Surrogate-model predictions

Task: estimate the ML-DFT-r2SCAN result for the (112) surface of Y5SiS4 in Immm.
Answer: work function 2.6 eV